Q: What does ML-r2SCAN meta-GGA give for ErSr₂SbO₆(10-1) surface (No. 14)?
A: The surface energy is 1.43 J/m2.

Q: What does ML-r2SCAN meta-GGA give for Re3Tc on amorphous ZrO2 (remark: a learned potential made the glass; this method failed a lab check)?
A: The effective work function is 4.23 eV.

Task: estimate the ML-r2SCANh result for AlSiCN (No. 156).
Answer: predicted band gap 4.68 eV

Q: What does ML-r2SCAN meta-GGA give for a single O ↔ Ca site swap in SnCaO₃ (No. 167) (charge: 0)?
A: The energy to exchange two nearby atoms is 8.60 eV.